These calculated values have been blurred a little, so none is exact

monoclinic HfO2, complex formed by a vacant Hf site and Hf-site W (Va_Hf–W_Hf)
functional: approximate DFT-HSE06
remark: W_Hf–v_Hf(-4) may not be converged; W_Hf–v_Hf can rearrange into a lower defect; some electrons of W_Hf(-3) may be the host's own; v_Hf(-4) may not be converged
binding energy (positive if they attract) (Fermi level at the conduction band's bottom): -0.83 eV

periclase (MgO), complex formed by an interstitial H atom and a vacant Mg site (H_i–Va_Mg)
functional: approximate DFT-HSE06
binding energy (positive if they attract) (v_Mg(-2) + H_i(+1) → v_Mg–H_i(-1)): 2.72 eV

cubic CdTe, tellurium–cadmium divacancy (Va_Te–Va_Cd)
functional: approximate DFT-HSE06
binding energy (positive if they attract) (Fermi level at the valence band's top): 0.47 eV

wurtzite GaN [P6_3mc, no. 186], complex formed by an interstitial F atom and Ga-site Mn (F_i–Mn_Ga)
functional: approximate DFT-HSE06
remark: Mn_Ga–F_i can rearrange into a lower defect; F_i can rearrange into a lower defect
binding energy (positive if they attract) (Mn_Ga(0) + F_i(-1) → Mn_Ga–F_i(-1)): 0.76 eV

zinc-blende GaAs [F-43m, no. 216], complex formed by Ga-site Zn and a Ga antisite on the As site (Zn_Ga–Ga_As)
functional: approximate DFT-HSE06
binding energy (positive if they attract) (Fermi level at the conduction band's bottom): -0.7 eV

h-BN, complex formed by B-site Be and a B antisite on the N site (Be_B–B_N)
functional: approximate DFT-HSE06
remark: B_N–Be_B(+3) may not be converged; B_N(+1) may not be converged
binding energy (positive if they attract) (Fermi level at the valence band's top): 6.24 eV

rutile GeO2, complex formed by an interstitial H atom and a vacant Ge site (H_i–Va_Ge)
functional: approximate DFT-HSE06
remark: the host may rearrange around v_Ge–H_i(0); v_Ge–H_i can rearrange into a lower defect; the host may rearrange around v_Ge(-1); v_Ge can rearrange into a lower defect
binding energy (positive if they attract) (v_Ge(-1) + H_i(+1) → v_Ge–H_i(0)): 2.51 eV

Ga1 In1 O4 Zn1 [P2/m, no. 10], complex formed by Ga-site Sn and Zn-site Al (Sn_Ga–Al_Zn), compositionally ordered alloy
functional: approximate DFT-HSE06
binding energy (positive if they attract) (Fermi level at the conduction band's bottom): -0.28 eV